Machine-learning estimates, not calculations

R-3m B6P(01-12) on F-43m GaAs(110) by estimated r2SCAN+rVV10 -> work of separation 1.67 J/m²
Cmcm CrB(010) on Pm-3m ScPt3(111) by estimated r2SCAN+rVV10 -> work of separation 4.26 J/m²
trigonal IrGe4(10-10)/orthorhombic YCuS2(100) stack by estimated r2SCAN+rVV10 (remark: this method failed a lab check: work of separation) -> work of separation 0.88 J/m²
P63/mmc Ti2InN(0001) on Pm-3m TiRe(100) by estimated r2SCAN+rVV10 -> work of separation 5.52 J/m²